Properties predicted by machine learning for materials that may not exist

ML-DFT-r2SCAN run on Sc6Si6Pd30Pt10Au5 (I4/mmm) finished: rigidity modulus = 61 GPa
ML-r²SCAN+rVV10 run on MgZn2S2Cl2 (P-3m1) finished: CBM effective mass = 0.3 mₑ